* Zr4PbO2 (Cmcm): ML-DFT (r2SCAN) cohesive energy E_c 6.14 eV/atom
* PdSi3O8 (C2): ML-DFT (r2SCAN) cohesive energy E_c 5.70 eV/atom